ML-r²SCAN+U gives MnAlO4B in #62 (remark: without LO-TO splitting) a highest Γ-point phonon frequency of 1353 cm-1.